Neural-network predictions for materials that may not exist (not simulated directly).

According to ML-DFT-HSE06, monoclinic Na3Li3Np4Ta2N12 (P21) has an estimated VBM–CBM gap of 1.89 eV.